Estimates, from a fitted model

Columns: ML-estimated Debye temperature θ_D [K]; ML-estimated shear modulus [GPa]; ML-estimated Young's modulus [GPa]
CuCo<sub>2</sub>Ca<sub>2</sub>As<sub>2</sub>O<sub>2</sub>, 299, 48.3, 122
CsH3I4, 97.9, 3.85, 9.9
CuRh<sub>2</sub>Te<sub>3.85</sub>As<sub>0.15</sub>, 177, 23.2, 63
NiCs, 101, 4.97, 13.2
KAs<sub>2</sub>, 185, 9.0, 23.0
Cu<sub>5</sub>Si<sub>2</sub>, 388, 58, 159
PtGa<sub>8</sub>Y<sub>2</sub>, 307, 43.2, 114
FeGa<sub>2</sub>, 401, 63, 160
Mo1.78B0.22, 444, 123, 325
As<sub>10</sub>Mg<sub>6</sub>Sn<sub>3</sub>Zn<sub>3</sub>, 281, 30.2, 75
Ta<sub>6</sub>Ni<sub>6</sub>C, 338, 110, 290
NaSe<sub>4</sub>, 161, 8.0, 21.1
CrAgTe<sub>2</sub>, 143, 18.1, 48.4
Nd2Zn3N4, 422, 78, 194
Sr1.85Ba0.15ZnSi3, 360, 41.9, 97
Ta<sub>0.15</sub>Cr<sub>0.85</sub>B, 806, 209, 502
Be<sub>0.03</sub>Zn<sub>0.97</sub>O, 433, 46.1, 121
Nb<sub>1.58</sub>Mn<sub>1.42</sub>, 426, 87, 223
Ta<sub>0.95</sub>La<sub>0.05</sub>, 247, 63, 167
Os<sub>3</sub>C<sub>2</sub>O<sub>8</sub>, 360, 67, 171
Ge<sub>2</sub>Li<sub>5</sub>B<sub>4</sub>, 569, 47.2, 110
SrYFeO4 (I4/mmm), 471, 68, 175
TiAsRu, 340, 81, 215
LaAl<sub>2</sub>Rh<sub>2</sub>, 253, 36.6, 101